1. junction between In0.125Al0.125Ga0.75As0.4375Sb0.5625 and Hg0.6875Zn0.125Cd0.1875S, (001) orientation, at the in-plane lattice constant of InP: ML-HSE06+SOC (remark: this method failed a lab check) conduction band offset (Hg0.6875Zn0.125Cd0.1875S relative to In0.125Al0.125Ga0.75As0.4375Sb0.5625) -0.98 eV
2. junction between Sn and SiSn (12.5% Sn), (001) orientation, at the in-plane lattice constant of Si: ML-HSE06+SOC (remark: this method failed a lab check) conduction band offset (Si0.875Sn0.125 relative to Sn) -0.25 eV
3. InSb/Al0.6875Ga0.3125P0.125Sb0.875 on GaSb(001): ML-HSE06+SOC (remark: this method failed a lab check) conduction band offset (Al0.6875Ga0.3125P0.125Sb0.875 relative to InSb) 0.54 eV
4. junction between MgS and Zn0.6875Cd0.3125S0.375Se0.625, (001) orientation, at the in-plane lattice constant of GaAs: ML-HSE06+SOC (remark: this method failed a lab check) conduction band offset (Zn0.6875Cd0.3125S0.375Se0.625 relative to MgS) -0.89 eV
5. junction between In0.75Ga0.25As0.9375Sb0.0625 and InAlP (81.25% In), (001) orientation, at the in-plane lattice constant of InP: ML-HSE06+SOC (remark: this method failed a lab check) conduction band offset (In0.8125Al0.1875P relative to In0.75Ga0.25As0.9375Sb0.0625) 0.68 eV
6. junction between InAlAs (56.25% In) and Hg0.375Mg0.625S0.9375Se0.0625, (001) orientation, at the in-plane lattice constant of InP: ML-HSE06+SOC (remark: this method failed a lab check) conduction band offset (Hg0.375Mg0.625S0.9375Se0.0625 relative to In0.5625Al0.4375As) -0.26 eV
7. junction between In0.125Al0.1875Ga0.6875N and AlGaN (68.75% Al), (0001) orientation, at the in-plane lattice constant of AlN: ML-HSE06+SOC (remark: this method failed a lab check) conduction band offset (Al0.6875Ga0.3125N relative to In0.125Al0.1875Ga0.6875N) 1.10 eV
8. junction between GaP and In0.125Ga0.875As0.625Sb0.375, (001) orientation, at the in-plane lattice constant of ZnSe: ML-HSE06+SOC (remark: this method failed a lab check) conduction band offset (In0.125Ga0.875As0.625Sb0.375 relative to GaP) -0.04 eV
9. junction between CdMgTe (87.5% Cd) and MgSeTe (87.5% Te), (110) orientation, at the in-plane lattice constant of In0.75Al0.25As0.3125P0.125Sb0.5625: ML-HSE06+SOC (remark: this method failed a lab check) conduction band offset (MgSe0.125Te0.875 relative to Cd0.875Mg0.125Te) 0.72 eV
10. CdS/Cd0.75Mg0.25Se0.9375Te0.0625 on ZnTe(001): ML-HSE06+SOC (remark: this method failed a lab check) conduction band offset (Cd0.75Mg0.25Se0.9375Te0.0625 relative to CdS) 0.17 eV
11. junction between ZnS0.375Se0.1875Te0.4375 and GaAs, (110) orientation, at the in-plane lattice constant of GaAs: ML-HSE06+SOC (remark: this method failed a lab check) conduction band offset (GaAs relative to ZnS0.375Se0.1875Te0.4375) -0.36 eV
12. junction between CdZnO (25% Cd) and In0.25Al0.1875Ga0.5625N, (0001) orientation, at the in-plane lattice constant of GaN: ML-HSE06+SOC (remark: this method failed a lab check) conduction band offset (In0.25Al0.1875Ga0.5625N relative to Cd0.25Zn0.75O) 0.48 eV
13. junction between Zn0.1875Mg0.8125Se0.375Te0.625 and AlGaSb (62.5% Al), (001) orientation, at the in-plane lattice constant of GaSb: ML-HSE06+SOC (remark: this method failed a lab check) conduction band offset (Al0.625Ga0.375Sb relative to Zn0.1875Mg0.8125Se0.375Te0.625) 0.08 eV
14. junction between SiGe (9.375% Ge) and GaAsSb (43.75% Sb), (110) orientation, at the in-plane lattice constant of GaAs: ML-HSE06+SOC (remark: this method failed a lab check) conduction band offset (GaAs0.5625Sb0.4375 relative to Si0.90625Ge0.09375) 0.39 eV
15. junction between Zn0.4375Mg0.5625S0.25Se0.75 and Sn, (001) orientation, at the in-plane lattice constant of GaAs: ML-HSE06+SOC (remark: this method failed a lab check) conduction band offset (Sn relative to Zn0.4375Mg0.5625S0.25Se0.75) -0.23 eV
16. Al0.1875Ga0.8125Sb/In0.3125Al0.25Ga0.4375As0.4375Sb0.5625 on GaAs(001): ML-HSE06+SOC (remark: this method failed a lab check) conduction band offset (In0.3125Al0.25Ga0.4375As0.4375Sb0.5625 relative to Al0.1875Ga0.8125Sb) -0.05 eV
17. junction between Ge and Al0.6875Ga0.3125As0.125Sb0.875, (001) orientation, at the in-plane lattice constant of Si: ML-HSE06+SOC (remark: this method failed a lab check) conduction band offset (Al0.6875Ga0.3125As0.125Sb0.875 relative to Ge) -0.24 eV
18. junction between ZnMgSe (93.75% Zn) and InAlP (81.25% In), (001) orientation, at the in-plane lattice constant of GaAs: ML-HSE06+SOC (remark: this method failed a lab check) conduction band offset (In0.8125Al0.1875P relative to Zn0.9375Mg0.0625Se) -0.03 eV
19. junction between InGaAs (50% In) and CdMgS (50% Cd), (001) orientation, at the in-plane lattice constant of Zn0.25Cd0.75Se: ML-HSE06+SOC (remark: this method failed a lab check) conduction band offset (Cd0.5Mg0.5S relative to In0.5Ga0.5As) 0.61 eV
20. GaP/In0.0625Al0.9375Sb on InP(001): ML-HSE06+SOC (remark: this method failed a lab check) conduction band offset (In0.0625Al0.9375Sb relative to GaP) 0.53 eV
21. InP/AlAs0.0625Sb0.9375 on GaSb(001): ML-HSE06+SOC (remark: this method failed a lab check) conduction band offset (AlAs0.0625Sb0.9375 relative to InP) 0.97 eV
22. In0.8125Ga0.1875As0.75Sb0.25/AlAs0.625P0.0625Sb0.3125 on In0.375Al0.625As(001): ML-HSE06+SOC (remark: this method failed a lab check) conduction band offset (AlAs0.625P0.0625Sb0.3125 relative to In0.8125Ga0.1875As0.75Sb0.25) 0.78 eV
23. junction between ZnTe and Hg0.25Cd0.625Mg0.125Te, (001) orientation, at the in-plane lattice constant of CdTe: ML-HSE06+SOC (remark: this method failed a lab check) conduction band offset (Hg0.25Cd0.625Mg0.125Te relative to ZnTe) -0.58 eV
24. junction between InAsSb (50% Sb) and InGaSb (68.75% In), (001) orientation, at the in-plane lattice constant of GaAs: ML-HSE06+SOC (remark: this method failed a lab check) conduction band offset (In0.6875Ga0.3125Sb relative to InAs0.5Sb0.5) 0.26 eV